Estimates for ideal, clean interfaces

crystal & functional & remark & work of separation W$_{sep}$ [J/m^2] \\
\hline
I4/mmm Pa(110) on Pnma NiGe(101) & ML-predicted r2SCAN+rVV10 & - & 3.6 \\
Ag(001) in contact with LiCl(110) (rock salt type) & ML-predicted r2SCAN+rVV10 & this method failed a lab check: a work of adhesion's change between two substrates & 0.5 \\
hexagonal MgB$_{2}$(10$\bar{1}$0)/hexagonal TiB$_{2}$(0001) junction & ML-predicted r2SCAN+rVV10 & - & 6.4 \\
P4/nmm ThOSe(001) on F-43m TiNiSn(100) & ML-predicted r2SCAN+rVV10 & - & 1.9 \\
cubic TiIr$_{3}$(110)/tetragonal Nb$_{3}$B$_{2}$(110) junction & ML-predicted r2SCAN+rVV10 & - & 5.4 \\
orthorhombic HfSi(110)/tetragonal SrO$_{2}$(001) junction & ML-predicted r2SCAN+rVV10 & this method failed a lab check: work of separation & 3.2 \\
cubic ScAs(100)/cubic ScB$_{12}$(110) junction & ML-predicted r2SCAN+rVV10 & - & 2.1 \\
monoclinic LuTaO$_{4}$(010)/tetragonal Bi$_{2}$O$_{2}$Se(101) junction & ML-predicted r2SCAN+rVV10 & - & 0.4 \\
orthorhombic Na$_{2}$PtO$_{2}$(011)/rhombohedral KErS$_{2}$(10$\bar{1}$4) junction & ML-predicted r2SCAN+rVV10 & - & 0.6 \\
Fm-3m Ag(100) on Pm-3m MgAu(100) & ML-predicted r2SCAN+rVV10 & - & 2.1 \\
orthorhombic NiGe(001)/bcc Cr(100) junction & ML-predicted r2SCAN+rVV10 & - & 3.3 \\
Tl(0001) in contact with PtSi(111) (MnP type) & ML-predicted r2SCAN+rVV10 & this method has passed no lab check, and failed one on pairs that react & 1.4 \\
tetragonal Ba$_{2}$ZrO$_{4}$(001)/rock-salt LiF(100) junction & ML-predicted r2SCAN+rVV10 & - & 0.5 \\
rhombohedral SnSb$_{2}$Te$_{4}$(0001)/rhombohedral YOF(0001) junction & ML-predicted r2SCAN+rVV10 & - & 0.2 \\
cubic LaMg$_{2}$(111)/hexagonal GaS(0001) junction & ML-predicted r2SCAN+rVV10 & this method failed a lab check: work of separation & 0.7 \\
Cmcm YSi(010) on P6/mmm TiB2(10-12) & ML-predicted r2SCAN+rVV10 & - & 2.4 \\
Ni(001) in contact with Si-ended RuSi(111) (caesium chloride type) & ML-predicted r2SCAN+rVV10 & this method has passed no lab check, and failed one on pairs that react & 4.2 \\
chalcopyrite AgAlTe$_{2}$(110)/chalcopyrite CuInTe$_{2}$(110) junction & ML-predicted r2SCAN+rVV10 & - & 0.9 \\
tetragonal BaWO$_{4}$(001)/monoclinic HfSe$_{3}$(001) junction & ML-predicted r2SCAN+rVV10 & - & 0.3 \\
Pt(001) on C(110) (diamond structure) & ML-predicted r2SCAN+rVV10 & this method failed its lab check & 4.4 \\
cubic LaMg$_{2}$(111)/orthorhombic VB(001) junction & ML-predicted r2SCAN+rVV10 & - & 2.8 \\
tetragonal TaAs(103)/rhombohedral Pd$_{20}$Te$_{7}$(11$\bar{2}$0) junction & ML-predicted r2SCAN+rVV10 & - & 1.9 \\
orthorhombic NiSi(111)/tetragonal SrS$_{2}$(001) junction & ML-predicted r2SCAN+rVV10 & this method failed a lab check: work of separation & 2.1 \\
cubic BaMoO$_{3}$(100)/tetragonal Cu$_{2}$S(101) junction & ML-predicted r2SCAN+rVV10 & this method failed a lab check: work of separation & 1.2 \\